These calculated values have been blurred a little, so none is exact.

Method: approximate r2SCAN with HSE06 band edges; property: EF − Ev at the interface; structure: a Zn/HfO2 gate stack (remark: a learned potential made the glass; doubtful); value: about 4.21 eV.
Density functional theory with approximate r2SCAN puts the metastable (4-/5-) transition level above the valence band for C on the Al site neighboring the O self-interstitial (C(Al)–O(i)) in alpha-Al2O3 (remark: some electrons of C_Al–O_i(-5) may be the host's own; C_Al–O_i(-5) may not be converged) at 6.3 eV.
Approximate HSE06 with spin–orbit coupling barrier height for holes going from Ge to Si0.34375Ge0.65625 for the Ge/Si0.34375Ge0.65625 heterojunction on Si(001): about 0.4 eV.
Using approximate r2SCAN (VASP, relaxed, k points: 4), we find that the energy of segregation from the bulk for B for Si in plane 3 (site 1, with 4 Si as neighbours) at a contact of amorphous Co0.50Si0.50 on Si, sample 3 is -0.45 eV.
The barrier height for holes going from GaN to In0.125Al0.5Ga0.375N for the GaN/In0.125Al0.5Ga0.375N heterojunction on GaN(0001) (remark: this method failed a lab check: barrier for holes), according to approximate HSE06 with spin–orbit coupling, is 0.25 eV.
The approximate HSE06 value of the metastable (3+/2+) triple donor level below the conduction band for an oxygen divacancy (VO–VO) in β-Ga2O3 is about 2.58 eV.
For reference, the approximate HSE06 with spin–orbit coupling barrier height for electrons going from GaAs to Al0.0625Ga0.9375P0.6875Sb0.3125 for the GaAs/Al0.0625Ga0.9375P0.6875Sb0.3125 heterojunction on GaAs(001) is 0.27 eV.
